| formula | space group | method | stiffness coefficient c66 [GPa] |
|---|---|---|---|
| C14H18Cl2Sb2Pd | P-1 | ML-r2SCAN+rVV10 | 6.6 |